formula & functional & remark & static dielectric constant \\
\hline
amorphous Si64B36 oxynitride with 8% N & ML-DFT (r2SCAN) & a learned potential made the glass & 3.83 \\
amorphous Hf58Si24Zr18 oxide & ML-DFT (r2SCAN) & a learned potential made the glass & 15.0 \\
amorphous Ag64Ti36 oxide & ML-DFT (r2SCAN) & a learned potential made the glass & 21.7 \\
amorphous Mg44As5Se24Te27 & ML-DFT (r2SCAN) & a learned potential made the glass & 12.9 \\
non-crystalline Al$_{0.61}$Si$_{0.33}$B$_{0.06}$O$_{1.665}$ & ML-DFT (r2SCAN) & a learned potential made the glass & 6.38 \\
non-crystalline Si$_{0.45}$Ga$_{0.34}$Al$_{0.21}$O$_{1.725}$ & ML-DFT (r2SCAN) & a learned potential made the glass & 6.51 \\
amorphous Hf93Al7 oxynitride with 27% N & ML-DFT (r2SCAN) & a learned potential made the glass & 21.8 \\
amorphous Ga31Si69 & ML-DFT (r2SCAN) & a learned potential made the glass & 16.2 \\
non-crystalline Zr$_{0.63}$Hf$_{0.31}$Y$_{0.06}$O$_{1.97}$ & ML-DFT (r2SCAN) & a learned potential made the glass & 22.3 \\
amorphous Ba61Sr32Co7 oxide & ML-DFT (r2SCAN) & a learned potential made the glass & 16.7 \\
non-crystalline Hf$_{0.53}$Sr$_{0.3}$Nb$_{0.17}$O$_{1.785}$ & ML-DFT (r2SCAN) & a learned potential made the glass & 16.8 \\
non-crystalline Hf$_{0.62}$Ge$_{0.16}$Se$_{0.22}$ & ML-DFT (r2SCAN) & a learned potential made the glass & 18.1 \\